compound; space group; case; theory; remark; result
Mg3Be3P4; #25; (011)-oriented surface; ML-DFT (PBEsol); -; surface formation energy 0.71 J/m²
Cmcm BaPd(010) on R-3m MgB9N(0001); -; -; ML-r2SCAN+rVV10; this method failed a lab check; W_sep 1.62 J/m²
BeZnO2; #92; nitrogen-on-oxygen substitution (NO); ML-HSE06 hybrid DFT; further charges may be stable; charge-state transition level (−1/0) referenced to the VBM 2.14 eV
Au4Ba3Si4; #12; -; ML-r2SCAN meta-GGA; -; formation energy from the elements -0.61 eV per atom
AlTe (2L); -; -; ML-r2SCAN+rVV10; this method failed a lab check; work of separation W_sep 0.215 J/m²
YMn2CP; Cmcm; -; ML-r2SCAN meta-GGA; -; formation energy from the elements -0.70 eV per atom
IrRa3Ba; #4; -; ML-r2SCAN+rVV10; -; bare plasma frequency ωpl 1.51 eV
Si (110) covered by ScIr2, with F segregated at the interface; -; -; ML-r2SCAN with HSE06 band edges; this method failed a lab check; electron barrier height 0.53 eV
Al2Ge2O5(OH)4 (2L); -; -; ML-r2SCAN+rVV10; this method failed a lab check; work of separation W_sep 0.402 J/m²
Sr25NiS24; Immm; -; ML-r2SCAN meta-GGA; -; formation energy from the elements -2.30 eV per atom
SrMnP2O7; P21/c; -; ML-r2SCAN+U; -; effective mass of electrons 0.52 m_0
monolayer WSe2 in contact with ZrSiS; -; -; ML-r2SCAN+rVV10 with HSE06 band edges; this method failed a lab check; electron barrier height 1.35 eV